These calculated values have been blurred a little, so none is exact

approximate HSE06 run on wurtzite ZnO, Ag on Zn's site next to interstitial Li finished: binding energy for all-neutral constituents = 2.23 eV